Surrogate-model predictions

Pnnm Pd₂B (010)/Fm-3m KH (110) junction by ML-predicted r²SCAN+rVV10 (remark: this method failed a lab check: work of separation) → work of separation (WoS) 1.49 J m-2
Pm-3m NiAl (110)/Cmcm CaPtO₃ (010) junction by ML-predicted r²SCAN+rVV10 (remark: this method failed a lab check: work of separation) → work of separation (WoS) 2.86 J m-2
I4/mmm MoSi₂ (110)/I4/mmm In (110) junction by ML-predicted r²SCAN+rVV10 → work of separation (WoS) 1.73 J m-2
I4/mcm W2B(101) on Fm-3m YB12(110) by ML-predicted r²SCAN+rVV10 → work of separation (WoS) 4.94 J m-2
C2/m NbTe₂ (10-1)/I4/m Nb₅Te₄ (110) junction by ML-predicted r²SCAN+rVV10 → work of separation (WoS) 0.51 J m-2
C2/m Zn₂V₂O₇ (021)/Ia-3 Gd₂O₃ (110) junction by ML-predicted r²SCAN+rVV10 → work of separation (WoS) 1.63 J m-2
P4/nmm ZrSiSe (001)/Fm-3m Au (111) junction by ML-predicted r²SCAN+rVV10 → work of separation (WoS) 0.75 J m-2
K (110) coating on ZrO₂ (110) (polar orthorhombic hafnia type) by ML-predicted r²SCAN+rVV10 (remark: this method failed a lab check: a work of adhesion's change between two substrates) → interfacial cleavage energy 0.61 J m-2
I4/mcm V₅Si₃ (100)/I4/mmm HfH₂ (112) junction by ML-predicted r²SCAN+rVV10 → work of separation (WoS) 3.26 J m-2
R-3m Bi (0001)/I4/mmm La₂O₂Te (101) junction by ML-predicted r²SCAN+rVV10 (remark: this method failed a lab check: work of separation) → work of separation (WoS) 0.4 J m-2
Im-3m Fe (100)/Pnma IrSi (011) junction by ML-predicted r²SCAN+rVV10 → work of separation (WoS) 3.58 J m-2
R-3m PtTe (0001)/Fm-3m Rb₂PtCl₆ (111) junction by ML-predicted r²SCAN+rVV10 (remark: this method failed a lab check: work of separation) → work of separation (WoS) 0.3 J m-2
P6₃/mmc Ru (0001)/R-3m KTbS₂ (10-11) junction by ML-predicted r²SCAN+rVV10 (remark: this method failed a lab check: work of separation) → work of separation (WoS) 1.42 J m-2
I4/m Nb₅Te₄ (100)/P4₂/mnm FeGa₃ (101) junction by ML-predicted r²SCAN+rVV10 (remark: this method failed a lab check: work of separation) → work of separation (WoS) 1.29 J m-2
P4/mmm TaRu (101)/P-3m1 NiTe₂ (0001) junction by ML-predicted r²SCAN+rVV10 → work of separation (WoS) 2.3 J m-2
Pm-3m LaMg (100)/P6/mmm TiB₂ (10-12) junction by ML-predicted r²SCAN+rVV10 → work of separation (WoS) 2.98 J m-2
Pnma Pt₂Ge₃ (201)/Fm-3m LaBi (100) junction by ML-predicted r²SCAN+rVV10 → work of separation (WoS) 1.38 J m-2
Fd-3m HfMo₂ (100)/Fm-3m BaF₂ (111) junction by ML-predicted r²SCAN+rVV10 (remark: this method failed a lab check: work of separation) → work of separation (WoS) 1.13 J m-2
Pmmn Cu₃Al (100)/P-1 CaGe₂O₅ (010) junction by ML-predicted r²SCAN+rVV10 (remark: this method failed a lab check: work of separation) → work of separation (WoS) 0.95 J m-2
P-6m2 WC(10-10) on P63/mmc Ti3Al(0001) by ML-predicted r²SCAN+rVV10 → work of separation (WoS) 5.46 J m-2
R3m MoS₂ (0001)/Fm-3m Li₃Sb (111) junction by ML-predicted r²SCAN+rVV10 → work of separation (WoS) 0.54 J m-2
Pnma LaLuO₃ (100)/Pnma SrZrO₃ (001) junction by ML-predicted r²SCAN+rVV10 → work of separation (WoS) 2.81 J m-2
Pm-3m VTc (100)/Cmcm SnSe (111) junction by ML-predicted r²SCAN+rVV10 (remark: this method failed a lab check: work of separation) → work of separation (WoS) 3.17 J m-2
Al (111) coating on fluorite-type BaF₂ (111) by ML-predicted r²SCAN+rVV10 (remark: this method failed a lab check: a work of adhesion's change between two substrates) → interfacial cleavage energy 0.51 J m-2
Pm-3n Nb₃Sn (111)/P6₃mc ZnS (10-10) [4H polytype] junction by ML-predicted r²SCAN+rVV10 (remark: this method failed a lab check: work of separation) → work of separation (WoS) 2.1 J m-2
P4/nmm Ta₂Se (001)/P4/mmm TiAl (101) junction by ML-predicted r²SCAN+rVV10 → work of separation (WoS) 1.19 J m-2
I4/mmm In (001)/I-42d AgAlTe₂ (101) junction by ML-predicted r²SCAN+rVV10 (remark: this method failed a lab check: work of separation) → work of separation (WoS) 0.65 J m-2
I41/amd Mg2NF(001) on R-3m KDyS2(10-14) by ML-predicted r²SCAN+rVV10 → work of separation (WoS) 1.05 J m-2
Pmn2₁ TaIrTe₄ (001)/Pnma BiCuS₂ (001) junction by ML-predicted r²SCAN+rVV10 (remark: this method failed a lab check: work of separation) → work of separation (WoS) 0.44 J m-2
P6₃/mcm Sc₅Si₃ (0001)/R-3m KHoS₂ (0001) junction by ML-predicted r²SCAN+rVV10 (remark: this method failed a lab check: work of separation) → work of separation (WoS) 1.21 J m-2
Pm-3m SrHg (111)/Pm-3m HfIr₃ (111) junction by ML-predicted r²SCAN+rVV10 → work of separation (WoS) 2.67 J m-2
Fm-3m VN (100)/Pbam Ca₂SnO₄ (111) junction by ML-predicted r²SCAN+rVV10 (remark: this method failed a lab check: work of separation) → work of separation (WoS) 1.34 J m-2